1. Be4 O5 Sr1 (P2_1/c), neutral Be vacancy (V_Be), in the beryllium-rich limit: ML-r2SCAN meta-GGA defect formation energy 8.30 eV
2. Se4 Y2 Zn1 (P6_3mc), neutral Se vacancy (V_Se), in the selenium-rich limit: ML-r2SCAN+rVV10 defect formation energy 3.84 eV
3. As4 Ba12 Sb2 Te3 (R3m), neutral Te vacancy (V_Te), in the tellurium-rich limit: ML-r2SCAN meta-GGA defect formation energy 4.40 eV
4. Ag3 Ge1 O4 (C2/c), neutral O vacancy (V_O), in the oxygen-rich limit: ML-r2SCAN meta-GGA defect formation energy 1.67 eV